crystal  theory  estimated E_g(Al0.3125Ga0.6875As0.375Sb0.625) [eV]
AlAs0.125Sb0.875/Al0.3125Ga0.6875As0.375Sb0.625 heterostructure, pseudomorphic on InAs(110)  ML-HSE06 + SOC  0.67